Surrogate-model predictions

Pm-3m HfRu(111) on P-3m1 La2O2Se(01-11) was studied in ML-estimated r2SCAN+rVV10 (remark: this method failed a lab check: work of separation), where its interfacial work of separation equals 1.82 J/m^2.
the orthorhombic PdP2O6 (210)/trigonal CaZn2P2 (10-11) interface was studied in ML-estimated r2SCAN+rVV10, where its interfacial work of separation equals 1.36 J/m^2.